Rough figures, taken from calculations and perturbed at random

We ran approximate r2SCAN on diffusing Na interstitials in charge state +1 in Si2N2O (orthorhombic) and found that its rate-limiting migration barrier (along [0 0 1]) is 0.54 eV.
When vacancy-mediated Hf_Ga (V_Ga partner) in charge state -2 in GaP (zinc-blende) is calculated with approximate r2SCAN, the hopping barrier for long-range diffusion (in all three dimensions) is 1.84 eV.